Surrogate-model predictions

film of tetragonal SmSF (001) on tetragonal ZrO2 (100) | estimated r²SCAN+rVV10 | work of separation: 0.67 J/m²
I4/mcm Hf2Ge(211) on P63/mmc Ti2GaN(0001) | estimated r²SCAN+rVV10 | work of separation: 4.12 J/m²
film of cubic CoSi2 (111) on hexagonal WC (10-10) | estimated r²SCAN+rVV10 | work of separation: 3.43 J/m²
film of tetragonal ScPO4 (100) on orthorhombic InVO4 (010) | estimated r²SCAN+rVV10 | work of separation: 1.89 J/m²
Pnma CaSnO3(001) on P42/mnm ZnF2(100) | estimated r²SCAN+rVV10 | work of separation: 2.03 J/m²
film of cubic PtSn2 (111) on cubic HfC (100) | estimated r²SCAN+rVV10 | work of separation: 1.08 J/m²
film of hexagonal Pd2Si (11-21) on monoclinic NbSb2 (10-1) | estimated r²SCAN+rVV10 | work of separation: 1.64 J/m²
film of rhombohedral PdCoO2 (01-12) on B2 TbMg (100) | estimated r²SCAN+rVV10 | work of separation: 3.97 J/m²
R-3m Sb(0001) on Pm-3m ThRh3(111) | estimated r²SCAN+rVV10 | work of separation: 2.32 J/m²
film of monoclinic Co2Al9 (001) on B2 TiRe (100) | estimated r²SCAN+rVV10 | work of separation: 5.35 J/m²
film of cubic Nb3Ge (110) on monoclinic SrBi2O4 (100) | estimated r²SCAN+rVV10 (remark: this method failed a lab check: work of separation) | work of separation: 1.59 J/m²
ZrC (110)/Pt3Sn (111) interface | estimated r²SCAN+rVV10 (remark: this method has passed no lab check, and failed one on pairs that react) | work of separation: 3.88 J/m²